Compound & Space group & Method & Bulk modulus [GPa] \\
\hline
AuF$_{6}$Rh & R-3, no. 148 & ML-r2SCAN & 43.1 \\
La$_{3}$PtRh$_{2}$ & Cmcm, no. 63 & ML-r2SCAN & 80 \\
CuHf$_{2}$N & Cmcm, no. 63 & ML-r2SCAN & 183 \\
As$_{4}$MgSi$_{2}$Zn & I-4, no. 82 & ML-r2SCAN & 71 \\